Machine-learning estimates, not calculations

According to surrogate r2SCAN+rVV10, a monoclinic Nb2Se (001)/tetragonal CaWO4 (101) junction (remark: this method failed a lab check: work of separation) has a work of separation (WoS) of 0.6 J/m².
According to surrogate r2SCAN+rVV10, a hexagonal MoP (10-10)/cubic Mo3Ge (100) junction has a work of separation (WoS) of 3.7 J/m².
At the surrogate r2SCAN+rVV10 level, an orthorhombic Ag3Sn (001)/orthorhombic Ca2Si (001) junction (remark: this method failed a lab check: work of separation) shows a work of separation (WoS) of 1.4 J/m².
According to surrogate r2SCAN+rVV10, Pmmn Cu3Al(100) on Pbca HfO2(011) (remark: this method failed a lab check: work of separation) has a work of separation (WoS) of 1.4 J/m².
According to surrogate r2SCAN+rVV10, an orthorhombic Cu2SnTe3 (101)/tetragonal MoO2 (100) junction has a work of separation (WoS) of 0.6 J/m².
At the surrogate r2SCAN+rVV10 level, P-3m1 Ta2C(01-11) on P63/mmc Ti3Al(20-21) shows a work of separation (WoS) of 4.2 J/m².
According to surrogate r2SCAN+rVV10, a cubic SnF3 (100)/orthorhombic OsP2 (101) junction has a work of separation (WoS) of 0.7 J/m².
According to surrogate r2SCAN+rVV10, P-3m1 MgBe2N2(0001) on F-43m BN(111)B has a work of separation (WoS) of 3.9 J/m².
At the surrogate r2SCAN+rVV10 level, a cubic TbZn (110)/cubic ZnGa2O4 (100) junction (remark: this method failed a lab check: work of separation) shows a work of separation (WoS) of 3.3 J/m².
According to surrogate r2SCAN+rVV10, a tetragonal Zr3Si (100)/cubic BaO (100) junction (remark: this method failed a lab check: work of separation) has a work of separation (WoS) of 1.7 J/m².
At the surrogate r2SCAN+rVV10 level, an orthorhombic LaInO3 (001)/orthorhombic Sb2Se3 (100) junction shows a work of separation (WoS) of 0.6 J/m².
At the surrogate r2SCAN+rVV10 level, a cubic PbS (100)/tetragonal NiF2 (100) junction shows a work of separation (WoS) of 0.4 J/m².
At the surrogate r2SCAN+rVV10 level, a cubic PrPt2 (110)/hexagonal AlTi4N3 (0001) junction shows a work of separation (WoS) of 4.2 J/m².
At the surrogate r2SCAN+rVV10 level, a tetragonal TiH2 (112)/cubic Al (111) junction shows a work of separation (WoS) of 1.9 J/m².
According to surrogate r2SCAN+rVV10, an orthorhombic Ta5B6 (010)/orthorhombic AlGaN2 (010) [wurtzite (10-10)] junction (remark: this method failed a lab check: work of separation) has a work of separation (WoS) of 3 J/m².
At the surrogate r2SCAN+rVV10 level, a hexagonal Ti3SiC2 (0001)/hexagonal CdS (0001)A junction (remark: this method failed a lab check: work of separation) shows a work of separation (WoS) of 3.5 J/m².